Estimated by a model fitted to DFT

4H-SiC, N_C-Be_i complex / ML-HSE06 / reaction energy gain for N_C(+1) + Be_i(+2) → N_C–Be_i(+3) -1.11 eV
o-HfO2 [Pca21], Be on Hf's site next to Si on Hf's site / estimated HSE06 (remark: shallow levels aren't counted) / +2/+1 level, VBM-referenced 0.58 eV